Compound & Method & Remark & Conduction offset (film less substrate) [eV] \\
\hline
Mg$_2$Ge(111)/Sr$_2$In$_2$O$_5$(100) stack & ML-r2SCAN+rVV10 with HSE06 band edges & - & -0.37 \\
Nd$_2$O$_2$Se(0001)/NaYS$_2$(0001) stack & ML-r2SCAN+rVV10 with HSE06 band edges & 4f levels left out & 0.24 \\
SrSiO$_3$(10$\bar{1}$)/RbCl(100) stack, coincidence cell 2 & ML-r2SCAN+rVV10 with HSE06 band edges & - & -0.07 \\
AlF$_3$(11$\bar{2}$0)/CsCl(110) stack & ML-r2SCAN+rVV10 with HSE06 band edges & - & -1.12 \\
BeSiN$_2$(010)/CeO$_2$(111) stack & ML-r2SCAN+rVV10 with HSE06 band edges & - & 3.83 \\
C2/c ZnSiO3(100) on I41/amd ScPO4(110), fit 2 & ML-r2SCAN+rVV10 with HSE06 band edges & - & -0.43 \\
Ia-3 Mg3P2(100) on Fm-3m CaTe(100) & ML-r2SCAN+rVV10 with HSE06 band edges & - & -0.08 \\
BaSiO$_3$(001)/tetragonal BaTiO$_3$(110) stack, coincidence cell 2 & ML-r2SCAN+rVV10 with HSE06 band edges & - & 2.64 \\
Ba$_2$ZnN$_2$(001)/CaCN$_2$(11$\bar{2}$0) stack & ML-r2SCAN+rVV10 with HSE06 band edges & - & -1.84 \\
CaTiO$_3$(100)/InSb(110) stack & ML-r2SCAN+rVV10 with HSE06 band edges & - & 0.27 \\
BaTe(100)/Ba$_3$V$_2$O$_8$(0001) stack & ML-r2SCAN+rVV10 with HSE06 band edges & - & -0.30 \\
MgV$_2$O$_6$(001)/Ca$_4$Sb$_2$O(001) stack & ML-r2SCAN+rVV10 with HSE06 band edges & - & -1.03 \\
LaYO$_3$(100)/hexagonal CdSe(11$\bar{2}$0) stack & ML-r2SCAN+rVV10 with HSE06 band edges & - & 3.68 \\
Pca21 ZrO2(100) on Pm-3m SrZrO3(100) & ML-r2SCAN+rVV10 with HSE06 band edges & - & 0.05 \\
InAs(110)/Si(111) stack & ML-r2SCAN+rVV10 with HSE06 band edges & - & -0.97 \\
rhombohedral GeTe(11$\bar{2}$0)/CdAs$_2$(110) stack & ML-r2SCAN+rVV10 with HSE06 band edges & - & 0.21 \\